Output of a DFT surrogate for real and hypothetical materials (not first-principles results)

When Rb2LiCl3 (Pnma) is calculated with ML-r2SCAN+rVV10 and r2SCAN, the electron polaron mass is 0.99 mₑ.
When triclinic Cs₄KRb₃Ca₈Bi₈ (P1, triclinic) is calculated with ML-r2SCAN+rVV10 and r2SCAN, the electron polaron mass is 0.255 mₑ.
We ran ML-r2SCAN meta-GGA on orthorhombic NaP₃O₈ (Ibam, orthorhombic) and found that its electron polaron mass is 0.88 mₑ.
When orthorhombic SrZnS₂ (Cmc2₁, orthorhombic) is calculated with ML-r2SCAN+rVV10 and r2SCAN, the electron polaron mass is 0.48 mₑ.
We ran ML-r2SCAN meta-GGA on triclinic CaNiSi₃O₈ (P1̄, triclinic) and found that its electron polaron mass is 10.0 mₑ.
When rhombohedral NaSmS₂ (R3̄m, rhombohedral) is calculated with ML-r2SCAN+rVV10 and r2SCAN, the electron polaron mass is 0.79 mₑ.
We ran ML-r2SCAN+rVV10 and r2SCAN on orthorhombic Rb₄AlTe₃ (P2₁2₁2, orthorhombic) and found that its electron polaron mass is 0.60 mₑ.
When triclinic RaSrGa₂Te₃Se₄O (P1̄, triclinic) is calculated with ML-r2SCAN+rVV10 and r2SCAN, the electron polaron mass is 0.54 mₑ.
We ran ML-r2SCAN meta-GGA on monoclinic Tb₂O₃ and found that its electron polaron mass is 2.04 mₑ.
When triclinic CuGe₂Bi₂SeS₆ (P1̄, triclinic) is calculated with ML-r2SCAN meta-GGA, the electron polaron mass is 0.79 mₑ.
We ran ML-r2SCAN meta-GGA on tetragonal Sr₂OF₂ (P4₂/nmc, tetragonal) and found that its electron polaron mass is 1.01 mₑ.
We ran ML-r2SCAN meta-GGA on orthorhombic SrHo₄O₇ (Pmn2₁, orthorhombic) and found that its electron polaron mass is 1.41 mₑ.
We ran ML-r2SCAN meta-GGA on monoclinic Na₂Li₂ZrO₄ (C2/m, monoclinic) and found that its electron polaron mass is 1.50 mₑ.
We ran ML-r2SCAN meta-GGA on rhombohedral ZnY₂RuO₆ (R3, rhombohedral) and found that its electron polaron mass is 4.5 mₑ.
When Cu2ZnGeSe2O2 (P-3) is calculated with ML-r2SCAN meta-GGA, the electron polaron mass is 0.185 mₑ.
When orthorhombic CsOsO₃N (Pnma, orthorhombic) is calculated with ML-r2SCAN meta-GGA, the electron polaron mass is 11.6 mₑ.
When ZrNO4 (C2/m) is calculated with ML-r2SCAN meta-GGA, the electron polaron mass is 10.8 mₑ.
We ran ML-r2SCAN meta-GGA on Li8GeO6 (P63cm) and found that its electron polaron mass is 0.97 mₑ.
When monoclinic Ag₂Ga₂Te₃S (C2, monoclinic) is calculated with ML-r2SCAN+rVV10 and r2SCAN, the electron polaron mass is 0.101 mₑ.
We ran ML-r2SCAN meta-GGA on monoclinic Li₂MgGeSe₂S₂ (Pc, monoclinic) and found that its electron polaron mass is 0.95 mₑ.
When orthorhombic BaCaZn₄As₄ (Pbcm, orthorhombic) is calculated with ML-r2SCAN meta-GGA, the electron polaron mass is 0.287 mₑ.
When triclinic ScSiTaO₆ (P1, triclinic) is calculated with ML-r2SCAN meta-GGA, the electron polaron mass is 5.3 mₑ.
When hexagonal Na₂S₂ (P6₃/mmc, hexagonal) is calculated with ML-r2SCAN+rVV10 and r2SCAN, the electron polaron mass is 0.71 mₑ.
We ran ML-r2SCAN meta-GGA on CsAlO2 (R-3c) and found that its electron polaron mass is 0.87 mₑ.
We ran ML-r2SCAN meta-GGA on trigonal Na₂SO₃ (P3̄, trigonal) and found that its electron polaron mass is 5.8 mₑ.
We ran ML-r2SCAN meta-GGA on tetragonal Ge₆BN₉ (P4₂/mnm, tetragonal) and found that its electron polaron mass is 0.330 mₑ.
When triclinic Ni₂V₂O₇ (P1, triclinic) is calculated with ML-r2SCAN meta-GGA, the electron polaron mass is 10.7 mₑ.
We ran ML-r2SCAN meta-GGA on monoclinic Li₂BaW₂O₈ (P2₁/c, monoclinic) and found that its electron polaron mass is 14.0 mₑ.
When Sr3SiO5 (R3m) is calculated with ML-r2SCAN meta-GGA, the electron polaron mass is 0.83 mₑ.
We ran ML-r2SCAN meta-GGA on monoclinic In₃GaAgAsSe₅ (Cc, monoclinic) and found that its electron polaron mass is 0.106 mₑ.
When cubic TaFeCaAl (F4̄3m, cubic) is calculated with ML-r2SCAN meta-GGA, the electron polaron mass is 0.68 mₑ.
We ran ML-r2SCAN+rVV10 and r2SCAN on monoclinic RaSb₂O₄ (C2/m, monoclinic) and found that its electron polaron mass is 2.85 mₑ.